compound  symmetry  system  theory  E_m [eV]
Na8GeP4  Fd-3m  sodium vacancy hopping, ion charge: 2, path: the easiest  ML-r²SCAN on a learned potential's paths  0.34